orthorhombic PoO$_{2}$ (Pbca, no. 61) was studied in ML-r2SCAN, where its m$_{h}$* (DOS) equals 2.38 m_e.

Within ML-r2SCAN+rVV10, SrCa2O3 (P-3m1) is found to have a m$_{h}$* (DOS) of 3.14 m_e.

Within ML-r2SCAN, orthorhombic BaH$_{2}$ (Pnma, no. 62) is found to have a m$_{h}$* (DOS) of 2.98 m_e.

Within ML-r2SCAN+rVV10, triclinic C$_{15}$Ga$_{10}$N$_{2}$O (P-1, no. 2) is found to have a m$_{h}$* (DOS) of 2.14 m_e.

Within ML-r2SCAN+rVV10, orthorhombic Sr$_{2}$BiInTe$_{5}$ (Cmc2$_{1}$, no. 36) is found to have a m$_{h}$* (DOS) of 1.10 m_e.

Within ML-r2SCAN+rVV10, triclinic C$_{6}$H$_{14}$N$_{4}$Pt$_{6}$Ca (P-1, no. 2) is found to have a m$_{h}$* (DOS) of 2.07 m_e.

rhombohedral CsTlGa$_{2}$Cl$_{8}$ (R-3, no. 148) was studied in ML-r2SCAN+rVV10, where its m$_{h}$* (DOS) equals 11.0 m_e.

monoclinic YP$_{3}$O$_{9}$ (P2$_{1}$/m, no. 11) was studied in ML-r2SCAN, where its m$_{h}$* (DOS) equals 8.9 m_e.

Within ML-r2SCAN, monoclinic K$_{2}$TiC$_{6}$O$_{15}$ (Cc, no. 9) is found to have a m$_{h}$* (DOS) of 14.2 m_e.

Within ML-r2SCAN, FrSe2AtO8 (C2/m) is found to have a m$_{h}$* (DOS) of 10.1 m_e.

GdCl (C2/m) was studied in ML-r2SCAN+rVV10, where its m$_{h}$* (DOS) equals 5.3 m_e.

Cs4RbNaU2Cl12 (P-1) was studied in ML-r2SCAN+U, where its m$_{h}$* (DOS) equals 16.7 m_e.